Estimated by a model fitted to DFT

Formula; Method; Remark; Work of separation [J/m²]
Ni(111) [Fm-3m] on a Hf2Ge(112) [I4/mcm] substrate; surrogate r2SCAN+rVV10; -; 3.89
Au(111) [Fm-3m] on an Ar(100) [Fm-3m] substrate; surrogate r2SCAN+rVV10; this method failed a lab check: work of separation; 0.23